| crystal | symmetry | method | result |
|---|---|---|---|
| Tl in the Al matrix (T = 550 K) | - | ML-r2SCAN | free energy of segregation to grain boundaries -0.76 eV |
| KLiHgS2 | No. 119 | ML-r2SCAN | predicted band gap 1.45 eV |